{"formula": "hexagonal Ba3GdO3P", "sg": "No. 194", "case": "neutral Ba vacancy (V_Ba), under barium-rich conditions", "xc": "ML-r2SCAN meta-GGA", "energy of formation [eV]": 3.37}